crystal	space group	system	method	remark	result
monoclinic ordered CuGaTe0.5S1.5	C2, monoclinic	Cu vacancy	ML-HSE06	further charges may be stable	E(0/-) - E_VBM 0.03 eV
amorphous Al53La42Si5 oxide	-	-	ML-r2SCAN+rVV10	a learned potential made the glass	Young's modulus E 95 GPa